# Properties predicted by machine learning (not simulated directly)

| Formula | Space group | System | Method | Em [eV] |
|---|---|---|---|---|
| TaCO4 | P2_1/c | vacancy-mediated Ta self-diffusion, ion charge: 3, path: the easiest | ML-HSE06 on a learned potential's paths | 2.6 |